Estimates, from a fitted model

Columns: ML-estimated C12 [gigapascals]; ML-estimated formation energy [eV/atom]; ML-estimated bulk modulus [gigapascals]; ML-estimated mean atomic volume [Å³ per atom]; ML-estimated elastic modulus [GPa]
Y0.04Gd0.96, 25 -0.08 38.1 33.1 55
Al9 Fe2 Nd1, 61 -0.35 99 16.51 161
Al2 N1 Ni1 Ta3, 130 -0.69 236 13.69 332
Te0.7Tc0.3Si2, 43 -0.16 69 19.95 113
Ba1 In3 Ni1 (I4mm), 26 -0.43 52 25.1 70
Er1 Tl2, 49 -0.37 59 25.6 61
C1 V3, 150 -0.41 223 11.18 273
Ga3 P3 Se18 Y4, 24 -0.99 38.4 25.3 49.1
Hf0.38Y0.62O1.909, 120 -3.86 166 12.91 226
Nb0.81Mo0.19, 140 -0.05 185 17.46 119
Mo0.87V0.13, 160 -0.07 250 15.25 312
Cl6 K2 Nd1 Rb1, 10 -2.42 16.7 33.1 20.8
Co0.1Pt0.9, 200 -0.03 273 14.65 216
Mo5 Ni2 Si1, 180 -0.21 260 13.75 307
Ta0.7Rh0.3, 170 -0.34 247 16.67 242
Br6 Cs2 S1, 10 -1.01 13.5 33.8 17.8